These calculated values have been blurred a little, so none is exact

* HfO2 (space group Pca21), Cr migration by the interstitial mechanism, polar orthorhombic, charge 0, unpaired electrons: 2: approximate DFT-HSE06 (remark: If the spin changes on the way, to 4 unpaired electrons, the barrier in r2SCAN could be as low as 1.75 eV; If the spin changes on the way, to 4 unpaired electrons, the barrier in HSE06 could be as low as 1.60 eV) migration barrier along [0 0 1] 2.04 eV